Within ML-r2SCAN with HSE06's shift, amorphous (La2O3)0.281(Al2O3)0.281(HfO2)0.438 (remark: a learned potential made the glass; this method failed a lab check) is found to have an estimated Tauc-plot optical bandgap of 5.7 eV.

Within ML-r2SCAN with HSE06's shift, amorphous B84Al9Te7 oxide (remark: a learned potential made the glass; this method failed a lab check) is found to have an estimated Tauc-plot optical bandgap of 5.5 eV.

Within ML-r2SCAN with HSE06's shift, amorphous Hf0.54Al0.46O0.393N0.918 (remark: a learned potential made the glass; this method failed a lab check) is found to have an estimated Tauc-plot optical bandgap of 3.3 eV.

amorphous Sc57Hf43 oxynitride with 18% N was studied in ML-r2SCAN with HSE06's shift (remark: a learned potential made the glass; this method failed a lab check), where its estimated Tauc-plot optical bandgap equals 4.0 eV.